ML-r²SCAN predicts that ordered MgIn0.75Al0.25 in #123 has an energy of cohesion of 2.26 eV atom⁻¹.